# Learned estimates of DFT results for materials that may not exist

We ran ML-r²SCAN+rVV10 on YbZrS<sub>3</sub> (R-3) and found that its ΔH<sub>f</sub> is -2.06 eV atom⁻¹.